Estimates for ideal, clean interfaces

At the ML-r2SCAN+rVV10 level, monoclinic Pt3Si (10-1) on cubic NaCl (110) (remark: this method failed a lab check: work of separation) shows a work of separation (WoS) of 0.73 J m-2.
At the ML-r2SCAN+rVV10 level, Fm-3m ScB12(110) on R-3m Sr3P2O8(01-12) (remark: this method failed a lab check: work of separation) shows a work of separation (WoS) of 1.9 J m-2.
At the ML-r2SCAN+rVV10 level, a CuAu (101) coating on LaInO3 (001) (orthorhombic perovskite structure) (remark: this method failed a lab check: a work of adhesion's change between two substrates) shows an interfacial cleavage energy of 1.12 J m-2.
According to ML-r2SCAN+rVV10, tetragonal TiAlN2 (001) [rock salt (100)] on rhombohedral TlBiS2 (0001) (remark: this method failed a lab check: work of separation) has a work of separation (WoS) of 0.56 J m-2.
According to ML-r2SCAN+rVV10, I4/mcm Ta5Si3(101) on P42/mnm MoO2(100) has a work of separation (WoS) of 3.2 J m-2.
At the ML-r2SCAN+rVV10 level, CsCl-type PrHg (110) on cubic LaMg (100) shows a work of separation (WoS) of 1.61 J m-2.
According to ML-r2SCAN+rVV10, hexagonal Mg (0001) on cubic PdCu3 (111) has a work of separation (WoS) of 2.61 J m-2.
According to ML-r2SCAN+rVV10, Pm-3m NbRh3(100) on Pnma Na2S5(011) (remark: this method failed a lab check: work of separation) has a work of separation (WoS) of 3.24 J m-2.
At the ML-r2SCAN+rVV10 level, R-3m PtCoO2(01-12) on Cmcm ZrGe2(021) shows a work of separation (WoS) of 1.95 J m-2.
According to ML-r2SCAN+rVV10, tetragonal Nb5Se4 (100) on orthorhombic HfSi (210) has a work of separation (WoS) of 0.92 J m-2.
According to ML-r2SCAN+rVV10, Pm-3m HoTl(111) on Pnnm InS(010) (remark: this method failed a lab check: work of separation) has a work of separation (WoS) of 2.21 J m-2.
At the ML-r2SCAN+rVV10 level, Fm-3m ErAs(100) on Pnma SrNbO3(010) shows a work of separation (WoS) of 2.21 J m-2.
According to ML-r2SCAN+rVV10, P4mm BaTiO3(210) on I4/mmm Th2N2Te(103) has a work of separation (WoS) of 2.04 J m-2.
According to ML-r2SCAN+rVV10, Pna21 CdP2(110) on Pnnm CaCl2(110) has a work of separation (WoS) of 0.32 J m-2.
At the ML-r2SCAN+rVV10 level, C49 ZrSi2 (010) on cubic YPd3 (100) shows a work of separation (WoS) of 4.3 J m-2.
At the ML-r2SCAN+rVV10 level, hexagonal Ru (10-10) on tetragonal ZrS (001) shows a work of separation (WoS) of 2.54 J m-2.